Predictions of a model fitted to DFT for possibly hypothetical materials (not simulated directly).

Calculations on C5F9NPd2 (P-1) with ML-r²SCAN with spin–orbit coupling yield a conduction spin splitting of 0.0 meV.
Calculations on Ga3Zn3Au2 (Pmmm) with ML-r2SCAN meta-GGA yield a sunlight absorbed by an opaque piece of 19.3 %.
Calculations on LiCu5Cl6 (P3m1, #156) with ML-r2SCAN meta-GGA yield a r2SCAN gap without the coupling of 1.38 eV.
With ML-r2SCAN meta-GGA, we obtain for WNiCoZn (C2) a reflectance (450 nm) of 54.4 %.